ML-r²SCAN with HSE06 band edges predicts that a nitrogen-site vacancy in In$_2$MgSiN$_4$ (space group I-42m) (remark: further charges may be stable) has an E(+1/0) - E$_{VBM}$ of 2.43 eV.